Zn2Al2PN5 [Cc], migration of the Al interstitial, ion charge: 2, path: the easiest; ML-r2SCAN on a learned potential's paths; migration energy ΔE_m 1.03 eV
La5Sb4S [I4/m], (110) surface; ML-DFT-r2SCAN; surface formation energy 0.73 J m⁻²
SiO2/HfO2 (amorphous, oxide dipole layer with Lu/Nd = 50/50); ML-DFT-r2SCAN (remark: a learned potential made the glass; this method failed a lab check; the HfO2 is largely crystalline); change in threshold voltage -0.416 V
bilayer WAg2S4; ML-r2SCAN+rVV10 (remark: this method failed a lab check); interfacial work of separation 0.235 J m⁻²